Fe3CoB3 (space group Cmcm)
functional: ML-r²SCAN, quasi-harmonic to first order
r²SCAN orientation-averaged coefficient of linear thermal expansion at 300 K: 8.7 10⁻⁶/K